Learned estimates of DFT results for possibly hypothetical materials

When the junction between In0.625Al0.0625Ga0.3125P and AlP0.125As0.875, strained to InP (001) is calculated with ML-HSE06 with spin–orbit coupling, the predicted band gap of In0.625Al0.0625Ga0.3125P is 1.42 eV.